ZrAuGa (P4/nmm) | ML-r²SCAN | worst-axis resistivity scaling figure of merit ρ_0 × λ: 26.4 ×10⁻¹⁶ Ω m²
Rh2TiGa (I4/mmm) | ML-r²SCAN | interband part of Im ε(ω) at a photon energy of 1.25 eV: 16.2
LuCoO3 (R-3m) | ML-r2SCAN+U | estimated E_g (direct): 1.99 eV
Y2FeCo3Si4 (P3m1) | ML-r²SCAN | volume per atom: 14.8 Å³/atom
Ca3Au3Zn8 (Immm) | ML-r²SCAN | reflectivity at 633 nm: 72.3 %
Cs3CaHAs2O8 (C2/m) | ML-r2SCAN + spin-orbit coupling | SOC-induced conduction-band spin splitting: 0.0 meV
TiHf2N2 (C2/c) | ML-r²SCAN | single-crystal elastic constant C33: 380 GPa
SrMgAu2Zn2 (P-3m1) | ML-r²SCAN | single-crystal elastic constant C44: 23.8 GPa
Ta2MoO7 (Pnna) | ML-r2SCAN+U+rVV10 | estimated E_g (direct): 1.16 eV
PbFe3(AsO4)(SO4)(OH)6 (R3m) | ML-r2SCAN+U and HSE06 | max. e31,f (clamped film): 0.298 C/m²
La2Au3Zn (Fmmm) | ML-r²SCAN | volume-normalised absorption cross-section of a small spherical particle in water over 700–1350 nm: 4.62 μm²/μm³
In0.9375Al0.0625As0.875Sb0.125/In0.375Al0.625As0.5625Sb0.4375 heterostructure on GaSb(001) | ML-HSE06 + spin-orbit coupling | estimated band gap of In0.375Al0.625As0.5625Sb0.4375: 1.14 eV
C12H17NS (P21) | ML-r2SCAN+rVV10 | ρ: 1.31 g/cc
BaRuAuP (P4/nmm) | ML-r²SCAN | real permittivity ε′ at 633 nm: 1.0
Sr3LaCr2O8 (P1) | ML-r2SCAN+U | vibrational Helmholtz energy A_vib at 1000 K: -254 meV per atom
Li9CrNi12Sb3O26 (Cc) | ML-HSE | birefringence magnitude: 0.088